Estimates for ideal, clean interfaces

Crystal  Functional  Remark  Result
Lu$_2$Sn$_2$O$_7$(110) [Fd-3m] grown on Li$_2$S(110) [Fm-3m]  ML-estimated r2SCAN+rVV10  -  work of separation per unit area 0.96 J m-2
ScNi$_2$(110) [Fd-3m] grown on Hf(0001) [P6$_3$/mmc]  ML-estimated r2SCAN+rVV10  -  work of separation per unit area 4.36 J m-2
R-3c LaCuO3(01-12) on P42/nmc HfO2(100)  ML-estimated r2SCAN+rVV10  this method failed a lab check: work of separation  work of separation per unit area 1.7 J m-2
Mg$_3$Sb$_2$(0001) [P-3m1] grown on GaAs(111)B [F-43m]  ML-estimated r2SCAN+rVV10  -  work of separation per unit area 1.22 J m-2
Nb$_3$Au(111) [Pm-3n] grown on KNdS$_2$(0001) [R-3m]  ML-estimated r2SCAN+rVV10  this method failed a lab check: work of separation  work of separation per unit area 0.55 J m-2
NbAs(103) [I4$_1$md] grown on TiAl$_3$(112) [I4/mmm]  ML-estimated r2SCAN+rVV10  -  work of separation per unit area 2.49 J m-2
Pm-3m TbMg(111) on P-3m1 Hf2N2S(0001)  ML-estimated r2SCAN+rVV10  this method failed a lab check: work of separation  work of separation per unit area 1.92 J m-2
Pm-3n V3Sb(100) on F-43m AlP(100)  ML-estimated r2SCAN+rVV10  this method failed a lab check: work of separation  work of separation per unit area 2.96 J m-2
Pd(100) [Fm-3m] grown on Sc$_5$Si$_3$(10-10) [P6$_3$/mcm]  ML-estimated r2SCAN+rVV10  -  work of separation per unit area 4.62 J m-2
tetragonal Sn(101) on cubic K2PtCl6(111)  ML-estimated r2SCAN+rVV10  this method failed a lab check: work of separation  work of separation per unit area 0.41 J m-2
PbF$_4$(001) [I4/mmm] grown on Sc$_2$O$_2$S(0001) [P6$_3$/mmc]  ML-estimated r2SCAN+rVV10  -  work of separation per unit area 0.86 J m-2
P63/mmc BaAgP(0001) on P63/mmc Sc2O2S(0001)  ML-estimated r2SCAN+rVV10  -  work of separation per unit area 0.45 J m-2
Fm-3m La(100) on Fd-3m Si(100)  ML-estimated r2SCAN+rVV10  this method failed a lab check: work of separation  work of separation per unit area 3.82 J m-2
PdTe(10-10) [P6$_3$/mmc] grown on Y$_3$Ge$_5$(001) [Fdd2]  ML-estimated r2SCAN+rVV10  -  work of separation per unit area 1.55 J m-2
Ni$_2$Si(100) [Pnma] grown on TiSi$_2$(010) [Cmcm]  ML-estimated r2SCAN+rVV10  -  work of separation per unit area 4.52 J m-2
ZnSnF$_6$(11-20) [R-3] grown on PbO(100) [Pbcm]  ML-estimated r2SCAN+rVV10  -  work of separation per unit area 0.39 J m-2
DyNiSb(110) [F-43m] grown on YNiSb(110) [F-43m]  ML-estimated r2SCAN+rVV10  -  work of separation per unit area 2.8 J m-2
BN(0001) (layered boron nitride type)–Tl(0001) interface  ML-estimated r2SCAN+rVV10  this method failed its lab check  interface separation energy 0.36 J m-2
CuI(10-10) [P6$_3$mc] grown on Sr$_3$SiO$_5$(101) [P4/ncc]  ML-estimated r2SCAN+rVV10  -  work of separation per unit area 0.75 J m-2
Nb$_5$Te$_4$(100) [I4/m] grown on AcH$_2$(111) [Fm-3m]  ML-estimated r2SCAN+rVV10  -  work of separation per unit area 0.6 J m-2
AlB$_2$(10-12) [P6/mmm] grown on BiInO$_3$(110) [Pna2$_1$]  ML-estimated r2SCAN+rVV10  this method failed a lab check: work of separation  work of separation per unit area 1.41 J m-2
Pnma PbCl2(101) on R-3m RbTbS2(10-14)  ML-estimated r2SCAN+rVV10  -  work of separation per unit area 0.49 J m-2
ThRh$_3$(110) [Pm-3m] grown on Hf$_3$Al$_3$C$_5$(0001) [P6$_3$/mmc]  ML-estimated r2SCAN+rVV10  -  work of separation per unit area 4.49 J m-2
R-3m NaYS2(10-14) on P-43m Cu3NbS4(100)  ML-estimated r2SCAN+rVV10  -  work of separation per unit area 0.95 J m-2